the In(101)/monolayer WS2 junction was studied in ML-r2SCAN+rVV10 with HSE06 band edges (remark: this method failed a lab check), where its ΦBn equals 0.35 eV. monolayer MoSSe (S side down) on Pb(110) was studied in ML-r2SCAN+rVV10 with HSE06 band edges (remark: this method failed a lab check), where its ΦBn equals 0.22 eV. Within ML-r2SCAN+rVV10 with HSE06 band edges, monolayer TiS3 on In(001) (remark: this method failed a lab check) is found to have a ΦBn of 0.19 eV. monolayer MoSSe (Se side down) on TiSe2 was studied in ML-r2SCAN+rVV10 with HSE06 band edges (remark: this method failed a lab check), where its ΦBn equals 1.67 eV. monolayer BiOCl on Au(100) was studied in ML-r2SCAN+rVV10 with HSE06 band edges (remark: this method failed a lab check), where its ΦBn equals 0.00 eV. Within ML-r2SCAN+rVV10 with HSE06 band edges, the VTe2/monolayer PtTe2 junction (remark: this method failed a lab check) is found to have a ΦBn of 0.75 eV. Within ML-r2SCAN+rVV10 with HSE06 band edges, the Os(10-10)/monolayer SnSe junction (remark: this method failed a lab check) is found to have a ΦBn of 0.55 eV. Within ML-r2SCAN+rVV10 with HSE06 band edges, the Td-WTe2/monolayer MoSSe (S side down) junction (remark: this method failed a lab check) is found to have a ΦBn of 0.33 eV. Within ML-r2SCAN+rVV10 with HSE06 band edges, the Sb(01-12)/monolayer ZrS3 junction (remark: this method failed a lab check) is found to have a ΦBn of 0.12 eV. the Ti3C2Cl2/monolayer GaSe junction was studied in ML-r2SCAN+rVV10 with HSE06 band edges (remark: this method failed a lab check), where its ΦBn equals 1.24 eV. the PdTe2/monolayer Sb2Te3 junction was studied in ML-r2SCAN+rVV10 with HSE06 band edges (remark: this method failed a lab check), where its ΦBn equals 0.10 eV. the Os(10-10)/monolayer PdS2 junction was studied in ML-r2SCAN+rVV10 with HSE06 band edges (remark: this method failed a lab check), where its ΦBn equals 1.02 eV. Within ML-r2SCAN+rVV10 with HSE06 band edges, the Co(10-10)/monolayer GeSe junction (remark: this method failed a lab check) is found to have a ΦBn of 0.82 eV. the 1T-TaS2/monolayer PtS2 junction was studied in ML-r2SCAN+rVV10 with HSE06 band edges (remark: this method failed a lab check), where its ΦBn equals 0.96 eV. the Pt3Sn(111)/monolayer PbI2 junction was studied in ML-r2SCAN+rVV10 with HSE06 band edges (remark: this method failed a lab check), where its ΦBn equals 0.56 eV. Within ML-r2SCAN+rVV10 with HSE06 band edges, the Zn(10-10)/monolayer α-In2Se3 (octahedral In down) junction (remark: this method failed a lab check) is found to have a ΦBn of -0.49 eV.